Rough figures, taken from calculations and perturbed at random

We ran approximate DFT-HSE06 on a defect pair of a native nitrogen interstitial and carbon incorporated on the gallium sublattice in GaN and found that its (3+/2+) charge transition level below the CBM is 3.28 eV.